Surrogate-model predictions

With ML-predicted DFT-HSE06, we obtain for a Nb-for-Si substitution neighboring a C-for-Si substitution in α-quartz silica a binding energy of the complex (neutral defects, energy released on pairing) of 0.98 eV.